Machine-learning estimates, not calculations

Formula  Method  Remark  Work of separation [J/m²]
Pb(100) deposited on ScRh3(100)  estimated r²SCAN+rVV10  -  2.77
Ti2GaC(0001) deposited on ScGe2(010)  estimated r²SCAN+rVV10  -  4.77
LiTl(111) deposited on RbO(013)  estimated r²SCAN+rVV10  this method failed a lab check: work of separation  0.36
Fm-3m CaTe(100) on I4/mmm Ca4Bi2O(001)  estimated r²SCAN+rVV10  -  0.94
LiPb(10-11) deposited on ThRh3(100)  estimated r²SCAN+rVV10  -  3.14
CrO2(100) deposited on KBr(100)  estimated r²SCAN+rVV10  this method failed a lab check: work of separation  0.45
Ag(111) deposited on Ta5Ge3(101)  estimated r²SCAN+rVV10  -  2.41
Mg3P2(110) deposited on cubic BN(110)  estimated r²SCAN+rVV10  -  0.93
Cmc21 Si2N2O(010) on P-3m1 Ho2O2Se(0001)  estimated r²SCAN+rVV10  -  2.2
Pm-3m BaNbO3(110) on Pnma LaYO3(100)  estimated r²SCAN+rVV10  this method failed a lab check: work of separation  2.65
LuIr2(110) deposited on Cu(100)  estimated r²SCAN+rVV10  -  3.98
Im-3m Mo(111) on I-42d MgGeP2(100)  estimated r²SCAN+rVV10  this method failed a lab check: work of separation  3.61
Pa(101) deposited on ZrTe2(0001)  estimated r²SCAN+rVV10  -  1.61
Fm-3m TbTe(100) on P213 CoSi(100)  estimated r²SCAN+rVV10  -  2
Tm(0001) deposited on Ru(0001)  estimated r²SCAN+rVV10  -  4.36
Pnnm CaBr2(100) on Fm-3m BaS(100)  estimated r²SCAN+rVV10  -  0.41
Ru(10-11) deposited on HfSi2(010)  estimated r²SCAN+rVV10  -  5.44
Mo3Al2C(100) deposited on TiB(001)  estimated r²SCAN+rVV10  -  5.09
Ti5Al2C3(0001) deposited on Hf5Ge3(10-10)  estimated r²SCAN+rVV10  -  4.06
Os(0001)/Si-terminated V3Si(111) (A15 structure) stack  estimated r²SCAN+rVV10  this method has passed no lab check, and failed one on pairs that react  4.77
CoAl(110)/Li2CO3(001) (zabuyelite structure) stack  estimated r²SCAN+rVV10  this method failed a lab check: a work of adhesion's change between two substrates  0.37
Ti2N(110) deposited on V6Si5(011)  estimated r²SCAN+rVV10  -  4.49
TiH2(112) deposited on TaC(100)  estimated r²SCAN+rVV10  -  2.19
TiGa3(112) deposited on TbHg(100)  estimated r²SCAN+rVV10  -  2.75
Al(111)/YTaO4(010) (M′-fergusonite structure) stack  estimated r²SCAN+rVV10  this method failed a lab check: a work of adhesion's change between two substrates  0.83
P42/mnm Ti2N(110) on Im-3m Ta(110)  estimated r²SCAN+rVV10  -  3.95
W2B(001) deposited on Cr5B3(001)  estimated r²SCAN+rVV10  -  7.76
CrB(021) deposited on SnS(100)  estimated r²SCAN+rVV10  this method failed a lab check: work of separation  2.55
MnPd(101) deposited on BaNb4O6(100)  estimated r²SCAN+rVV10  -  2.43
Ir(001)/YAlO3(100) (orthorhombic perovskite structure) stack  estimated r²SCAN+rVV10  this method failed a lab check: a work of adhesion's change between two substrates  1.57
As2Te3(100) deposited on NiSi3P4(100)  estimated r²SCAN+rVV10  -  0.5
Nb5Ge3(110) deposited on hexagonal YSi2(10-11)  estimated r²SCAN+rVV10  -  3.01